# Approximate values from a learned model for possibly hypothetical materials (not simulated directly)

| Crystal | Space group | Theory | Heat of formation [eV per atom] |
|---|---|---|---|
| monoclinic ordered CaGe0.75Si0.25 | Pm, no. 6 | ML-r2SCAN meta-GGA | -0.69 |